Estimates from a network trained on simulations for real and hypothetical materials.

ML-r2SCAN meta-GGA run on α-Ga2O3(0001) covered by Sc2Pt finished: specific interfacial energy = -5.08 J/m^2
ML-r2SCAN meta-GGA run on CdSe(000-1) covered by Pt3In finished: specific interfacial energy = 0.73 J/m^2
ML-r2SCAN meta-GGA run on AuCu on β-Ga2O3(010) finished: specific interfacial energy = 1.85 J/m^2
ML-r2SCAN meta-GGA run on ZnTe(110) covered by ZrB2 finished: specific interfacial energy = 1.73 J/m^2
ML-r2SCAN meta-GGA run on CdSe(000-1) covered by HfPt3 finished: specific interfacial energy = 1.21 J/m^2
ML-r2SCAN meta-GGA run on c-BN(110) covered by PdGe finished: specific interfacial energy = 3.90 J/m^2
ML-r2SCAN meta-GGA run on Si(001) covered by Sc5Si3, with interfacial F finished: specific interfacial energy = -0.36 J/m^2
ML-r2SCAN meta-GGA run on Y3Si5 on 4H-SiC(000-1) finished: specific interfacial energy = 1.61 J/m^2
ML-r2SCAN meta-GGA run on c-BN(110) covered by LaIr5 finished: specific interfacial energy = 3.12 J/m^2
ML-r2SCAN meta-GGA run on GaAs(001) covered by YH2 finished: specific interfacial energy = -0.43 J/m^2
ML-r2SCAN meta-GGA run on diamond(001) covered by LaSe finished: specific interfacial energy = 4.22 J/m^2
ML-r2SCAN meta-GGA run on ZnS(110) covered by K finished: specific interfacial energy = -1.66 J/m^2
ML-r2SCAN meta-GGA run on 4H-SiC(0001) covered by V3Sb finished: specific interfacial energy = 1.88 J/m^2
ML-r2SCAN meta-GGA run on AlGaAs2(001) covered by NiZn finished: specific interfacial energy = 0.95 J/m^2
ML-r2SCAN meta-GGA run on GaN(000-1) covered by Rh2Si finished: specific interfacial energy = 1.81 J/m^2
ML-r2SCAN meta-GGA run on ScIr on O-terminated diamond(001) finished: specific interfacial energy = -5.64 J/m^2
ML-r2SCAN meta-GGA run on InAlAs2(001) covered by Co2Si finished: specific interfacial energy = 1.60 J/m^2
ML-r2SCAN meta-GGA run on MoN on Ga2AsP(110) finished: specific interfacial energy = -1.98 J/m^2
ML-r2SCAN meta-GGA run on InAlP2(110) covered by PtSn4 finished: specific interfacial energy = 0.68 J/m^2
ML-r2SCAN meta-GGA run on GaAs(110) covered by Hf2Pd finished: specific interfacial energy = 0.32 J/m^2
ML-r2SCAN meta-GGA run on Ga2AsP(001) covered by Ta5B6 finished: specific interfacial energy = 1.65 J/m^2
ML-r2SCAN meta-GGA run on N-terminated diamond(110) covered by Ga finished: specific interfacial energy = 4.83 J/m^2
ML-r2SCAN meta-GGA run on AlAs(001) covered by Ni2Ge finished: specific interfacial energy = 1.15 J/m^2
ML-r2SCAN meta-GGA run on c-BN(001) covered by Mg2Au finished: specific interfacial energy = 3.66 J/m^2
ML-r2SCAN meta-GGA run on AlGaN2(000-1) covered by Fe3Pt finished: specific interfacial energy = 2.46 J/m^2
ML-r2SCAN meta-GGA run on Si(001) covered by NiSb2, with interfacial Sr finished: specific interfacial energy = 0.47 J/m^2
ML-r2SCAN meta-GGA run on GaN(000-1) covered by TaPt3 finished: specific interfacial energy = 1.77 J/m^2
ML-r2SCAN meta-GGA run on CdTe(001) covered by TiSi2 finished: specific interfacial energy = 1.01 J/m^2
ML-r2SCAN meta-GGA run on ScCu on N-terminated diamond(111) finished: specific interfacial energy = 3.15 J/m^2
ML-r2SCAN meta-GGA run on 3C-SiC(110) covered by ZrIr2 finished: specific interfacial energy = 1.79 J/m^2
ML-r2SCAN meta-GGA run on V3Ge on AlN(0001) finished: specific interfacial energy = 2.39 J/m^2
ML-r2SCAN meta-GGA run on c-BN(001) covered by ZrGa finished: specific interfacial energy = 3.39 J/m^2